Machine-learning estimates, not calculations

crystal	theory	work of separation [J/m²]
Pm-3m ScPt(111) on Pm-3m ThTe(111)	surrogate r2SCAN+rVV10	2.8
Pbcn Rh2S3(100) on I4/m Ba2CaWO6(001)	surrogate r2SCAN+rVV10	1.2